| Formula | Space group | Theory | Cohesive energy [eV/atom] |
|---|---|---|---|
| KBiSe2 | P63/mmc | ML-r2SCAN+rVV10 | 3.13 |
| Sr4PdGa | C2/c, monoclinic | ML-r2SCAN | 2.68 |
| As2La5P3 | C2/c | ML-r2SCAN | 5.40 |
| C16H12Zn3N2O16 | P-1, triclinic | ML-r2SCAN+rVV10 | 5.12 |
| ScYAu4Zn2 | P4/mmm, tetragonal | ML-r2SCAN | 3.73 |
| PdSb2 (palladium diantimonide) | Pa-3, cubic | ML-r2SCAN+rVV10 | 3.69 |
| UB2As | R-3m, rhombohedral | ML-r2SCAN | 5.79 |
| LiFeSeS | I212121, orthorhombic | ML-r2SCAN+rVV10 | 3.92 |